Values estimated by a neural network for known or invented materials

LiMgF3 [Pnma], temperature: 300 K / ML-r2SCAN / κph 4.4 W m-1 K-1
Cr3Nb2WO12 [I41md] / ML-r²SCAN+U / electron m* (∥ c) 3.0 mₑ